The numbers that follow are not calculations or measurements: all are machine-learned estimates of what the specified method would give. Some random noise has been added.

Checked the ML-predicted HSE06 binding energy (positive if they attract) (between neutral defects) for the manganese–sodium complex (Mn_i–Na_i) in diamond cubic Si (No. 227) and got 0.67 eV.
Within the ML-predicted HSE06 approximation, the binding energy Eb (energy cost of separating the pair) for neutral defects for Cu on Ge's site next to Re on Ge's site in diamond-cubic Ge (Fd-3m) takes the value about 0.31 eV.
With ML-predicted HSE06, the binding energy (positive if they attract) (between neutral defects) for Sb on Ge's site next to Y on Ge's site in diamond-cubic Ge (Fd-3m) is about 1.7 eV.
In this work, the incremental interstitial binding energy for a single N interstitial held at a cluster of two Bi substituted next to a vacancy in diamond cubic Si (Fd-3m) (remark: all defects neutral) at the ML-predicted HSE06 level is 2.65 eV.
Our ML-predicted HSE06 estimate of the stepwise interstitial binding energy for the defect in Si-I made by adding the Zr interstitial to the B4V cluster (remark: all defects neutral) is 4.6 eV.
Here the pairing energy (neutral pair from neutral constituents, isolated defects minus complex) for a Mn–Te defect pair (Mn_i–Te_Ge) in diamond-cubic Ge is given by ML-predicted HSE06 as 0.8 eV.
